Within ML-r²SCAN, GdOBr [No. 129] is found to have a static permittivity of 13.2.

Within ML-r²SCAN, La₂Mn₁₇ [No. 166] is found to have an energy of formation of 0.02 eV per atom.

Sc₆Nb₃W₃C₄N₈ (112) [No. 123] was studied in ML-r²SCAN, where its surface energy equals 2.19 J/m².

MgAg(100) deposited on Cu(111), coincidence cell 4 was studied in ML-r²SCAN+rVV10 (remark: this method failed a lab check), where its work of separation equals 2.47 J/m².